Rough figures, taken from calculations and perturbed at random

| crystal | symmetry | case | functional | remark | result |
|---|---|---|---|---|---|
| m-hafnium oxide | - | Sc–S complex (ScHf–SO) | approximate HSE06 | a level of S_O–Sc_Hf may be missing | Eb (Fermi level at the conduction band minimum, positive means attraction) 0.28 eV |
| α-alumina | - | vacancy–Ca complex (VAl–CaAl) | approximate HSE06 | Ca_Al–v_Al(0) can rearrange into a lower defect; Ca_Al–v_Al can rearrange into a lower defect; the host may rearrange around v_Al(+1); v_Al can rearrange into a lower defect | Eb ((Ca_Al-V_Al) (q = 0) formed from Ca_Al (q = -1) + V_Al (q = +1), positive means attraction) 1.06 eV |
| 3C-silicon carbide | #216 | vacancy–B complex (VSi–BSi) | approximate HSE06 | B_Si–v_Si can rearrange into a lower defect | (1-/2-) level relative to the valence band maximum 2.14 eV |
| cubic yttrium oxide | - | N–F complex (NO–FO) | approximate HSE06 | - | donor ionization energy (1+/0) 3.68 eV |
| HfZrO4 | Pc | C on O's site next to F on O's site, an ordered alloy | approximate HSE06 | - | (2-/3-) level relative to the valence band maximum 5.41 eV |